formula	functional	remark	work of separation [J/m²]
VBr₃ bilayer	ML-r2SCAN+rVV10	this method failed a lab check	0.202
bilayer PbBi2Se4	ML-r2SCAN+rVV10	this method failed a lab check	0.294
TiSeTe bilayer	ML-r2SCAN+rVV10	this method failed a lab check	0.338
bilayer SnI2	ML-r2SCAN+rVV10	this method failed a lab check	0.186
bilayer NbTe2	ML-r2SCAN+rVV10	this method failed a lab check	0.452
ZrSiTe₄ bilayer	ML-r2SCAN+rVV10	this method failed a lab check	0.338
CdSeO₃(H₂O) bilayer	ML-r2SCAN+rVV10	this method failed a lab check	0.256
Ti₂AsTe₂ bilayer	ML-r2SCAN+rVV10	this method failed a lab check	0.371
CoAlTe₄ bilayer	ML-r2SCAN+rVV10	this method failed a lab check	0.400
MoLi₂Se₄ bilayer	ML-r2SCAN+rVV10	this method failed a lab check	0.233
LiAlP₂S₆ bilayer	ML-r2SCAN+rVV10	this method failed a lab check	0.230
Mn₂Bi₂S₅ bilayer	ML-r2SCAN+rVV10	this method failed a lab check	0.360
bilayer (BrO)2SeO4	ML-r2SCAN+rVV10	this method failed a lab check	0.256
Cr₂Se₂O₇F₂ bilayer	ML-r2SCAN+rVV10	this method failed a lab check	0.480
PbAs₂S₄ bilayer	ML-r2SCAN+rVV10	this method failed a lab check	0.296
NbNi₂Te₃ bilayer	ML-r2SCAN+rVV10	this method failed a lab check	0.357
LaAgP₂Se₆ bilayer	ML-r2SCAN+rVV10	this method failed a lab check	0.261
Zn₂In₂O₅ bilayer	ML-r2SCAN+rVV10	this method failed a lab check	0.437
FeS bilayer	ML-r2SCAN+rVV10	this method failed a lab check	0.329
Sr₂CoO₂Br₂ bilayer	ML-r2SCAN+rVV10	this method failed a lab check	0.334
bilayer V2Se2O7H2	ML-r2SCAN+rVV10	this method failed a lab check	0.610
bilayer NbTe3	ML-r2SCAN+rVV10	this method failed a lab check	0.409
Ta₃GeTe₆ bilayer	ML-r2SCAN+rVV10	this method failed a lab check	0.364
bilayer Nb2AgF12	ML-r2SCAN+rVV10	this method failed a lab check	0.255
Cu₃Se₂O₆Br₂ bilayer	ML-r2SCAN+rVV10	this method failed a lab check	0.257
ZrSi bilayer	ML-r2SCAN+rVV10	this method failed a lab check	0.389
FeCl₂ bilayer	ML-r2SCAN+rVV10	this method failed a lab check	0.207
CuCN₂H₃ bilayer	ML-r2SCAN+rVV10	this method failed a lab check	0.352
bilayer CrAsTe	ML-r2SCAN+rVV10	this method failed a lab check	0.408
bilayer NbTe2Br2	ML-r2SCAN+rVV10	this method failed a lab check	0.239
VO(OH)₂ bilayer	ML-r2SCAN+rVV10	this method failed a lab check	0.933
SnAs bilayer	ML-r2SCAN+rVV10	this method failed a lab check	0.356